Approximate values from a learned model for real and hypothetical materials

Fm$\bar{3}$m NaCl(100) with a P4/nmm TaMoN(001) overlayer by ML-r2SCAN+rVV10 (remark: this method failed a lab check) -> ideal work of separation 0.4 J/m2